# Estimates from a network trained on simulations for materials that may not exist (not simulated directly)

Task: estimate the ML-r²SCAN result for RbNa2RhH6 [P-3m1, #164].
Answer: conduction-band effective mass 0.71 mₑ

Task: estimate the ML-r2SCAN+rVV10 result for NpCl2F [R3m, #160].
Answer: conduction-band effective mass 18.5 mₑ

Q: What does ML-r²SCAN give for CsGaTeSe [C2/c, #15]?
A: The conduction-band effective mass is 0.61 mₑ.

Q: What does ML-r2SCAN+rVV10 give for Tl2AgCuI4 [I-42m, #121]?
A: The conduction-band effective mass is 0.42 mₑ.

Task: estimate the ML-r²SCAN result for La4As2O4S5 [I212121].
Answer: conduction-band effective mass 1.64 mₑ

Task: estimate the ML-r2SCAN+rVV10 result for P2Br3NO3 [P1].
Answer: conduction-band effective mass 2.75 mₑ

Task: estimate the ML-r²SCAN result for TiPa2O7 [R-3m, #166].
Answer: conduction-band effective mass 4.6 mₑ

Task: estimate the ML-r2SCAN+U result for SrTi4Mn4Bi7O24 [C2/c, #15].
Answer: conduction-band effective mass 1.67 mₑ

Q: What does ML-r²SCAN give for Sr2Lu2Cu2O7 [Ima2, #46]?
A: The conduction-band effective mass is 1.25 mₑ.

Q: What does ML-r2SCAN, without spin-orbit coupling, over all directions give for In2Hf2O7 [P4_12_12, #92]?
A: The conduction-band effective mass is 0.38 mₑ.

Task: estimate the ML-r2SCAN+U result for AgMn6(V3O10)(V2O7)2 [P2_1/m, #11].
Answer: conduction-band effective mass 8.3 mₑ

Q: What does ML-r²SCAN give for Fe2CuAg3F16 [P-1, #2]?
A: The conduction-band effective mass is 1.79 mₑ.

Task: estimate the ML-r2SCAN+U result for SrUNbO6 [P-31c, #163].
Answer: conduction-band effective mass 11.2 mₑ

Q: What does ML-r²SCAN give for Y2NiSiO6 [I-42d]?
A: The conduction-band effective mass is 9.0 mₑ.

Q: What does ML-r2SCAN+rVV10 give for Rb2AgCl5 [I4mm]?
A: The conduction-band effective mass is 2.47 mₑ.

Q: What does ML-r2SCAN+rVV10 give for C10H7N3O5Cd [Cc, #9]?
A: The conduction-band effective mass is 8.7 mₑ.

Task: estimate the ML-r²SCAN result for Ag2BiGdS4 [P2/m, #10].
Answer: conduction-band effective mass 0.33 mₑ

Task: estimate the ML-r²SCAN result for NaTcF5 [C2/c, #15].
Answer: conduction-band effective mass 3.7 mₑ

Q: What does ML-r2SCAN+rVV10 give for LuLaCCl2 [P3m1]?
A: The conduction-band effective mass is 0.55 mₑ.

Task: estimate the ML-r2SCAN+rVV10 result for Fr3VSe4 [Pnma, #62].
Answer: conduction-band effective mass 3.9 mₑ

Q: What does ML-HSE06 with spin-orbit coupling where it matters, over all directions give for K2Ca3O4 [C2/c]?
A: The conduction-band effective mass is 0.47 mₑ.

Task: estimate the ML-r²SCAN result for LiSbS2 [Pnma, #62].
Answer: conduction-band effective mass 0.53 mₑ

Task: estimate the ML-r²SCAN result for YHg3P3 [P6_3/mmc, #194].
Answer: conduction-band effective mass 0.098 mₑ

Task: estimate the ML-r2SCAN+rVV10 result for SrCaMnSe3 [Cmcm].
Answer: conduction-band effective mass 0.70 mₑ

Q: What does ML-r2SCAN+U+rVV10 give for CuMnCl3 [Pnma, #62]?
A: The conduction-band effective mass is 0.66 mₑ.

Q: What does ML-r2SCAN+rVV10 give for Cs3TaGe2Te5Se3 [Cm, #8]?
A: The conduction-band effective mass is 0.94 mₑ.

Q: What does ML-r2SCAN+rVV10 give for C20H26CoHf4O12S2 [P-1, #2]?
A: The conduction-band effective mass is 22.3 mₑ.

Q: What does ML-r2SCAN+rVV10 give for Si3GeS8 [Fdd2, #43]?
A: The conduction-band effective mass is 1.84 mₑ.

Q: What does ML-r²SCAN give for RbSiGeAs3 [P-1, #2]?
A: The conduction-band effective mass is 0.46 mₑ.

Q: What does ML-r²SCAN give for LiNS2O4F2 [Cm]?
A: The conduction-band effective mass is 0.76 mₑ.

Task: estimate the ML-r2SCAN+rVV10 result for C15H9BrO4S [P-1, #2].
Answer: conduction-band effective mass 7.0 mₑ

Task: estimate the ML-r2SCAN+rVV10 result for V2O4(MoO4) [P3m1, #156].
Answer: conduction-band effective mass 1.24 mₑ